Surrogate-model predictions

With surrogate r²SCAN, we obtain for zinc-vacancy-assisted migration of zinc-site niobium in zinc-blende ZnTe (charge state +1) a migration barrier of 1.61 eV. With ML-r²SCAN, we obtain for silver hopping between interstitial positions in wurtzite GaN (charge state +1) a migration barrier of 0.8 eV. Calculations on selenium-vacancy-assisted migration of selenium-site fluorine in zinc-blende ZnSe (charge state +1) with estimated r²SCAN yield a migration barrier of 2.16 eV. Calculations on tantalum hopping between interstitial positions in anatase TiO2 (charge state +5) with surrogate HSE06 yield a migration barrier of 2.17 eV.